ML-r2SCAN gives MnAl2 (No. 227) a ΘD of 554 K.
ML-r2SCAN predicts that Co2P4Ge3 (No. 62) has an absolute value of the spin polarization at EF of 8.3 %.